Machine-learning estimates, not calculations

[estimated HSE06] diamond cubic Si (space group Fd-3m), nearest-neighbour configuration of a single Se atom replacing Si and one Cd atom in place of a host Si atom: reaction energy gain for Cd_Si(-1) + Se_Si(+2) → Cd_Si–Se_Si(+1) = 1.94 eV
[ML-estimated DFT-HSE06] 4H-carborundum (space group P63mc, #186), complex formed by vanadium at an interstitial site and As on the C site: binding energy (positive if they attract) (As_C(+1) + vanadium_i(+3) → As_C–vanadium_i(+4)) = -1.05 eV